{"compound": "C₁₁H₁₇ClO₂", "space_group": "Pmm2", "system": "Li-on-H substitution", "method": "ML-r²SCAN with HSE06 band edges", "remark": "further charges may be stable", "trap level E_t − E_v (0/−) [eV]": 4.85}
{"compound": "ordered BeTe₀.₇₅Se₀.₂₅", "space_group": "P4̄m2", "system": "Mg-on-Be substitution", "method": "ML-DD-RSH-CAM", "remark": "further charges may be stable", "trap level E_t − E_v (0/−) [eV]": 2.83}
{"compound": "La₃CuGeS₇", "space_group": "P6₃", "system": "Sb-on-Ge substitution", "method": "ML-r²SCAN with HSE06 band edges", "remark": "further charges may be stable", "trap level E_t − E_v (0/−) [eV]": 1.76}
{"compound": "ZnSnAsP", "space_group": "Cc", "system": "O on P's site", "method": "ML-HSE", "remark": "further charges may be stable", "trap level E_t − E_v (0/−) [eV]": 0.71}
{"compound": "As₂SeS₂", "space_group": "P2₁/c", "system": "Sn-on-As substitution", "method": "ML-r²SCAN+rVV10 with HSE06 band edges", "remark": "further charges may be stable", "trap level E_t − E_v (0/−) [eV]": 0.73}
{"compound": "ordered Zn₀.₂₅Mg₀.₇₅O", "space_group": "R3m", "system": "O-site vacancy", "method": "ML-HSE", "remark": "further charges may be stable", "trap level E_t − E_v (0/−) [eV]": 4.62}
{"compound": "SiTeSe", "space_group": "P1̄", "system": "Se-site vacancy", "method": "ML-r²SCAN with HSE06 band edges", "remark": "further charges may be stable", "trap level E_t − E_v (0/−) [eV]": 1.91}
{"compound": "triclinic CaSi₂O₅", "system": "C-on-O substitution", "method": "ML-HSE", "remark": "further charges may be stable", "trap level E_t − E_v (0/−) [eV]": 3.38}
{"compound": "BaSbO₂Cl", "space_group": "Cmcm", "system": "Se-on-Sb substitution", "method": "ML-HSE", "remark": "further charges may be stable", "trap level E_t − E_v (0/−) [eV]": 2.20}
{"compound": "CaCu2S2", "space_group": "P-3m1", "system": "Li on Ca's site", "method": "ML-r²SCAN with HSE06 band edges", "remark": "further charges may be stable", "trap level E_t − E_v (0/−) [eV]": 0.03}
{"compound": "Ag2Ga2Se3S", "space_group": "C2", "system": "S vacancy", "method": "ML-DD-RSH-CAM", "remark": "further charges may be stable", "trap level E_t − E_v (0/−) [eV]": 1.76}
{"compound": "MgZn₂S₃", "space_group": "Imm2", "system": "N-on-S substitution", "method": "ML-HSE", "remark": "further charges may be stable", "trap level E_t − E_v (0/−) [eV]": 0.70}
{"compound": "Sr₂In₂O₅", "space_group": "C2/m", "system": "interstitial O", "method": "ML-r²SCAN with HSE06 band edges", "remark": "further charges may be stable", "trap level E_t − E_v (0/−) [eV]": 1.96}
{"compound": "thorium nitride bromide", "space_group": "P4/nmm", "system": "Nb-on-Th substitution", "method": "ML-HSE", "remark": "further charges may be stable", "trap level E_t − E_v (0/−) [eV]": 3.34}
{"compound": "silicon carbide", "space_group": "F4̄3m", "system": "Zn-on-C substitution", "method": "ML-r²SCAN", "remark": "further charges may be stable", "trap level E_t − E_v (0/−) [eV]": 1.93}
{"compound": "ordered In₀.₂₅Al₀.₇₅N", "space_group": "Pmn2₁", "system": "interstitial Al", "method": "ML-HSE", "remark": "further charges may be stable", "trap level E_t − E_v (0/−) [eV]": 3.87}
{"compound": "C₉H₁₃NO₆", "space_group": "P2₁", "system": "interstitial H", "method": "ML-r²SCAN with HSE06 band edges", "remark": "further charges may be stable", "trap level E_t − E_v (0/−) [eV]": 3.51}
{"compound": "ZnSnSbAs", "space_group": "Cc", "system": "Li-on-Zn substitution", "method": "ML-r²SCAN+rVV10 with HSE06 band edges", "remark": "further charges may be stable", "trap level E_t − E_v (0/−) [eV]": 0.01}
{"compound": "Lu₃RhO₆", "space_group": "Ia3̄", "system": "O-site vacancy", "method": "ML-HSE", "remark": "further charges may be stable", "trap level E_t − E_v (0/−) [eV]": 2.43}
{"compound": "Ca₂PtSnO₆", "space_group": "P2₁/c", "system": "C-on-Sn substitution", "method": "ML-HSE", "remark": "further charges may be stable", "trap level E_t − E_v (0/−) [eV]": 2.59}
{"compound": "Ca3MnCoBi2O10", "space_group": "Iba2", "system": "interstitial O", "method": "ML-r²SCAN with HSE06 band edges", "remark": "further charges may be stable", "trap level E_t − E_v (0/−) [eV]": 0.83}
{"compound": "cesium scandium molybdate", "space_group": "P3̄m1", "system": "Mg-on-Sc substitution", "method": "ML-HSE", "remark": "further charges may be stable", "trap level E_t − E_v (0/−) [eV]": 0.80}
{"compound": "Sr₆YRh(BO₃)₆", "space_group": "R3̄", "system": "Zr-on-Sr substitution", "method": "ML-r²SCAN with HSE06 band edges", "remark": "further charges may be stable", "trap level E_t − E_v (0/−) [eV]": 3.87}
{"compound": "SrZr₂F₁₀", "space_group": "C2/c", "system": "F-site vacancy", "method": "ML-DD-RSH-CAM", "remark": "further charges may be stable", "trap level E_t − E_v (0/−) [eV]": 9.34}